compound  space group  system  functional  remark  vacancy-induced change in total magnetic moment [μ_B]
CsSmCdS3  Cmcm  neutral S vacancy  ML-r2SCAN+rVV10  4f moments left out  0.00
Mn₂GeTe₃  No. 44  neutral Te vacancy  ML-r2SCAN+rVV10  -  0.00
SrAtNiRuO₆  No. 3  neutral O vacancy  ML-r²SCAN  -  0.01
ZnAg₂Ca₂  No. 71  neutral Ag vacancy  ML-r²SCAN  -  0.00
Pd₄Sc  No. 87  neutral Sc vacancy  ML-r²SCAN  -  0.01
MgBN₂  No. 167  neutral N vacancy  ML-r²SCAN  -  0.11
PdPtBa  No. 187  neutral Ba vacancy  ML-r²SCAN  -  0.00
YSr₉S₃O₁₀  No. 148  neutral Sr vacancy  ML-r²SCAN  -  -0.24